## TlNbCl$_6$ in C2/c, No. 15
ML-DD-r²SCANH with spin-orbit coupling results
predicted band-gap energy: 3.8 eV